Estimates for ideal, clean interfaces

ML-r²SCAN+rVV10 run on P6/mmm TaB2(10-11) on Pnma MgB4(100) (remark: this method failed a lab check: work of separation) finished: separation work = 1.7 J m⁻²
ML-r²SCAN+rVV10 run on Bi(0001) on a SiO2(100) (rutile structure) substrate (remark: this method failed a lab check: a work of adhesion's change between two substrates) finished: ideal work of separation (W_sep) = 0.3 J m⁻²
ML-r²SCAN+rVV10 run on Ag(001) on a Ga2O3(0001) (corundum structure) substrate (remark: this method failed a lab check: a work of adhesion's change between two substrates) finished: ideal work of separation (W_sep) = 1.1 J m⁻²
ML-r²SCAN+rVV10 run on C2/m As2Te3(100) on P63mc ZnO(10-10) finished: separation work = 0.4 J m⁻²
ML-r²SCAN+rVV10 run on tetragonal CrO2(100)/orthorhombic Ba2ZnBi2(110) interface (remark: this method failed a lab check: work of separation) finished: separation work = 1.3 J m⁻²
ML-r²SCAN+rVV10 run on face-centered cubic Pd(110)/cubic Pd3Sn(110) interface finished: separation work = 4.1 J m⁻²
ML-r²SCAN+rVV10 run on R-3m Sb(0001) on Pm-3m LuMg(110) finished: separation work = 1.4 J m⁻²
ML-r²SCAN+rVV10 run on Pnnm InS(010) on I4/mmm Cs2HgO2(101) finished: separation work = 0.3 J m⁻²
ML-r²SCAN+rVV10 run on cubic YB12(100)/body-centered cubic W(111) interface finished: separation work = 5.1 J m⁻²
ML-r²SCAN+rVV10 run on Fe2P-type Pd2Si(10-10)/rhombohedral RbErS2(10-14) interface (remark: this method failed a lab check: work of separation) finished: separation work = 0.9 J m⁻²
ML-r²SCAN+rVV10 run on Td-TaIrTe4(001)/face-centered cubic Al(111) interface finished: separation work = 0.5 J m⁻²
ML-r²SCAN+rVV10 run on face-centered cubic Al(111)/tetragonal SrNb4O6(001) interface finished: separation work = 0.9 J m⁻²
ML-r²SCAN+rVV10 run on hexagonal Sr(0001)/cubic PrH2(111) interface finished: separation work = 0.8 J m⁻²
ML-r²SCAN+rVV10 run on CoAl(110) on Si3N4(10−10) (α-silicon nitride structure) (remark: this method failed its lab check) finished: ideal work of separation (W_sep) = 2.6 J m⁻²
ML-r²SCAN+rVV10 run on zircon-type ZrSiO4(110)/cubic RbHgF3(100) interface finished: separation work = 1.7 J m⁻²
ML-r²SCAN+rVV10 run on R-3m Ba3Nb2O8(01-12) on Pnma YScO3(001) finished: separation work = 1.5 J m⁻²
ML-r²SCAN+rVV10 run on P-6m2 TaN(10-10) on P63/mmc MgMoN2(10-12) (remark: this method failed a lab check: work of separation) finished: separation work = 1.7 J m⁻²
ML-r²SCAN+rVV10 run on NaCl-type InTe(100)/hexagonal Zr(10-10) interface finished: separation work = 2.4 J m⁻²
ML-r²SCAN+rVV10 run on cubic LaS(100)/tetragonal Mo2B(101) interface finished: separation work = 2.1 J m⁻²
ML-r²SCAN+rVV10 run on A15 Nb3Te(110)/cubic CuCl(110) interface (remark: this method failed a lab check: work of separation) finished: separation work = 2.6 J m⁻²
ML-r²SCAN+rVV10 run on hexagonal Tc(0001)/CaCu5-type ThIr5(0001) interface finished: separation work = 5.7 J m⁻²
ML-r²SCAN+rVV10 run on cubic ZrRh3(100)/cubic SrF2(110) interface (remark: this method failed a lab check: work of separation) finished: separation work = 1.1 J m⁻²
ML-r²SCAN+rVV10 run on MgCu2-type HfMo2(100)/hexagonal Sr(0001) interface finished: separation work = 2.1 J m⁻²
ML-r²SCAN+rVV10 run on rhombohedral Pd20Te7(01-12)/cubic ScPt3(100) interface finished: separation work = 3.2 J m⁻²